A fitted model's guesses for real and hypothetical materials (not simulated directly):

Compound & Space group & System & Method & Remark & Result \\
\hline
KBe$_2$F$_5$ & C2 & Be$_{\mathrm{i}}$ center & ML-HSE06 & further charges may be stable & charge-state transition level (-/0) referenced to the VBM 8.69 eV \\
non-crystalline Co$_{0.46}$Zr$_{0.34}$B$_{0.12}$Ti$_{0.08}$ & - & - & ML-r²SCAN & a learned potential made the glass; the modulus is about 15% above a fully relaxed glass's & E 115 GPa \\
P3Te4Cl & Cmcm & - & ML-r²SCAN+rVV10 & - & ΔH$_f$ 0.04 eV/atom \\
Rb3LiRuBr6 & R-3c & - & ML-r²SCAN+rVV10 & - & shear modulus G 11.5 GPa \\